Q: What does ML-r2SCAN+rVV10 give for CoAl(110) on SrF2(111) (fluorite structure) (remark: this method failed a lab check)?
A: The work of interfacial separation per unit area is 0.45 J/m^2.

Q: What does ML-r2SCAN+rVV10 give for the (110) surface of MgGa4S7 (Pmn21) (from the bulk band edges)?
A: The ionization potential is 6.81 eV.

Q: What does ML-r2SCAN, quasi-harmonic to first order give for NiRh2O4 (P4122)?
A: The average linear CTE at room temperature (r2SCAN) is 5.4 ×10⁻⁶ K⁻¹.

Q: What does ML-r2SCAN meta-GGA give for the amorphous SiO2/HfO2 interface modified by an oxide layer of 75 at.% Sc and 25 at.% Li on a cation basis (remark: a learned potential made the glass; this method failed a lab check; the HfO2 is largely crystalline)?
A: The ΔVt is -0.406 V.

Task: estimate the ML-HSE06 hybrid DFT result for rhombohedral MgMnSi2O6 (R3).
Answer: E_form -2.68 eV per atom

Q: What does ML-r2SCAN meta-GGA give for NdNi9Hf2 (I-4m2) (remark: 4f levels left out)?
A: The estimated energy band gap is 0.00 eV.

Task: estimate the ML-r2SCAN meta-GGA result for tetragonal ZrPtSb (P4/nmm).
Answer: direction-averaged coefficient of linear thermal expansion (CLTE) at room temperature 11.1 ×10⁻⁶ K⁻¹

Task: estimate the ML-r2SCAN+rVV10 result for monolayer GeSe contacted by MoSi2 (110).
Answer: unrelaxed work of separation W_sep 1.45 J/m^2